{"compound": "amorphous Ag64Mg30Zr6 oxide", "method": "ML-r2SCAN+rVV10", "remark": "a learned potential made the glass", "density [g/cm³]": 6.21}
{"compound": "amorphous Al72Ga28 oxynitride with 44% N", "method": "ML-r2SCAN+rVV10", "remark": "a learned potential made the glass", "density [g/cm³]": 3.70}
{"compound": "amorphous aluminum zirconium yttrium oxynitride (Zr/(Al+Zr+Y) = 0.33, Y/(Al+Zr+Y) = 0.05, N/(N+O) = 0.23)", "method": "ML-r2SCAN+rVV10", "remark": "a learned potential made the glass", "density [g/cm³]": 4.17}
{"compound": "amorphous Hf56Ge38La6 oxide", "method": "ML-r2SCAN+rVV10", "remark": "a learned potential made the glass", "density [g/cm³]": 7.21}
{"compound": "amorphous silicon aluminum yttrium oxynitride (Al/(Si+Al+Y) = 0.38, Y/(Si+Al+Y) = 0.19, N/(N+O) = 0.31)", "method": "ML-r2SCAN+rVV10", "remark": "a learned potential made the glass", "density [g/cm³]": 3.42}
{"compound": "amorphous Se0.48Ge0.32Te0.2", "method": "ML-r2SCAN+rVV10", "remark": "a learned potential made the glass", "density [g/cm³]": 4.56}
{"compound": "amorphous Fe39Co51P10", "method": "ML-r²SCAN", "remark": "a learned potential made the glass", "density [g/cm³]": 7.99}
{"compound": "amorphous Al0.83Zr0.08Ti0.09O1.58", "method": "ML-r2SCAN+rVV10", "remark": "a learned potential made the glass", "density [g/cm³]": 3.50}